crystal	space group	system	functional	result
(111) RuTe5 surface	P2/m, no. 10	-	ML-RPBE	adsorption energy of H by RPBE 0.01 eV
MnRh5	Cmmm	(010) surface	an ML model of the study of adsorption in HSE06+D4 (starting from r²SCAN's structures)	adsorption energy of F by HSE06+D4 -0.15 eV
CuRuO3	P21/c	(001) surface	an ML model of the study of adsorption in HSE06+D4 (starting from r²SCAN's structures)	adsorption energy of OH by HSE06+D4 0.38 eV
(131) Zr2C3 surface	Cmcm, no. 63	-	ML-r2SCAN meta-GGA	adsorption energy of OH by r2SCAN -2.03 eV